Surrogate-model predictions

compound  functional  remark  result
Fm-3m Al(111)/R-3c AlF$_{3}$(10-14) interface  ML-predicted r2SCAN+rVV10  this method failed a lab check: work of separation  work of separation (WoS) 0.34 J m-2
Fm-3m Al(111)/P-31m PbSb$_{2}$O$_{6}$(10-11) interface  ML-predicted r2SCAN+rVV10  this method failed a lab check: work of separation  work of separation (WoS) 2.24 J m-2
P63/mmc Sm(0001) on I4/mmm OsAl2(101)  ML-predicted r2SCAN+rVV10  this method failed a lab check: work of separation  work of separation (WoS) 3.22 J m-2
I4/mmm MoSi2(001) on I-42d AgGaS2(103)  ML-predicted r2SCAN+rVV10  this method failed a lab check: work of separation  work of separation (WoS) 1.54 J m-2
P6$_{3}$/mmc Cr$_{2}$AlC(10-10)/P6$_{3}$/mmc PtSn(10-10) interface  ML-predicted r2SCAN+rVV10  -  work of separation (WoS) 1.67 J m-2
Pm-3m ZrRu(111)/P6$_{3}$/mcm Zr$_{5}$Si$_{3}$(0001) interface  ML-predicted r2SCAN+rVV10  -  work of separation (WoS) 5 J m-2
Pbcn Mo$_{2}$C(111)/Fd-3m Gd$_{2}$Ti$_{2}$O$_{7}$(110) interface  ML-predicted r2SCAN+rVV10  this method failed a lab check: work of separation  work of separation (WoS) 1.65 J m-2
Pm-3m Fe4N(100) on Fm-3m NaCl(100)  ML-predicted r2SCAN+rVV10  this method failed a lab check: work of separation  work of separation (WoS) 0.72 J m-2
P6$_{3}$/mmc V$_{2}$AlC(0001)/P6$_{3}$/mmc Sr(10-11) interface  ML-predicted r2SCAN+rVV10  -  work of separation (WoS) 1.99 J m-2
Fm-3m Co$_{2}$MnGa(110)/Fm-3m Rb$_{2}$O(110) interface  ML-predicted r2SCAN+rVV10  this method failed a lab check: work of separation  work of separation (WoS) 1.37 J m-2
P-3m1 BaMg$_{2}$Sb$_{2}$(0001)/P6$_{3}$/mmc SrIn$_{2}$P$_{2}$(0001) interface  ML-predicted r2SCAN+rVV10  -  work of separation (WoS) 1.04 J m-2
P4/nmm BaZrN$_{2}$(001)/P-3m1 Li$_{2}$CeP$_{2}$(0001) interface  ML-predicted r2SCAN+rVV10  -  work of separation (WoS) 0.93 J m-2
P3$_{1}$21 AlAsO$_{4}$(0001)/Cmcm Ca$_{3}$VN$_{3}$(010) interface  ML-predicted r2SCAN+rVV10  -  work of separation (WoS) 1.87 J m-2
Fm-3m ScS(100)/I4/m Nb$_{5}$Te$_{4}$(110) interface  ML-predicted r2SCAN+rVV10  -  work of separation (WoS) 0.68 J m-2
Fm-3m Co2FeAl(110) on I-42d CuInS2(110)  ML-predicted r2SCAN+rVV10  this method failed a lab check: work of separation  work of separation (WoS) 1.8 J m-2
Ga(010)/YSi(010) stack  ML-predicted r2SCAN+rVV10  this method has passed no lab check, and failed one on pairs that react  interfacial cleavage energy 1.9 J m-2
I4/mcm W2B(211) on R-3m Cs2O(10-14)  ML-predicted r2SCAN+rVV10  this method failed a lab check: work of separation  work of separation (WoS) 1.47 J m-2
Im-3m Fe(111)/P6$_{3}$/mmc NbSe$_{2}$(0001) interface  ML-predicted r2SCAN+rVV10  -  work of separation (WoS) 1.69 J m-2
P42/mnm SnO2(100) on P42/mnm TiO2(100)  ML-predicted r2SCAN+rVV10  -  work of separation (WoS) 0.62 J m-2
Mo(110) on Na2O(110) (antifluorite structure)  ML-predicted r2SCAN+rVV10  this method failed a lab check: a work of adhesion's change between two substrates  interfacial cleavage energy 1.51 J m-2
R32 Ni3Se2(01-12) on C2/m BaBiO3(10-1)  ML-predicted r2SCAN+rVV10  this method failed a lab check: work of separation  work of separation (WoS) 1.2 J m-2
P4/mmm MnPt(110) on P-3m1 Zr5Te6(10-10)  ML-predicted r2SCAN+rVV10  -  work of separation (WoS) 2 J m-2
Fm-3m Cu(110)/Fm-3m CaTe(100) interface  ML-predicted r2SCAN+rVV10  this method failed a lab check: work of separation  work of separation (WoS) 1.11 J m-2
C2/c ZnSiO$_{3}$(110)/Pnma Sr$_{2}$Ge(100) interface  ML-predicted r2SCAN+rVV10  -  work of separation (WoS) 1.36 J m-2